# Values estimated by a neural network for possibly hypothetical materials (not calculations)

With ML-r2SCAN meta-GGA, we obtain for Na7Sr8AuO24 [C2/m] a m_h of 6.5 m₀.
With ML-r²SCAN+rVV10, we obtain for CuZn4Se5 [I-4m2] (remark: without LO-TO splitting) a top zone-centre optical mode of 239 cm⁻¹.